Estimated by a model fitted to DFT

At the estimated r2SCAN+rVV10 level, Aea2 Si2CN4(100) on P3221 SiO2(10-11) shows a work of separation of 3.23 J/m². According to estimated r2SCAN+rVV10, Y<sub>2</sub>BiO<sub>2</sub>(101) deposited on TiAl(110) has a work of separation of 1.47 J/m². According to estimated r2SCAN+rVV10, R-3c Ti2O3(01-12) on Pm-3n Nb3Sn(100) has a work of separation of 2.62 J/m². At the estimated r2SCAN+rVV10 level, CuAl(11-2) deposited on Cr<sub>3</sub>Si(110) shows a work of separation of 4.77 J/m².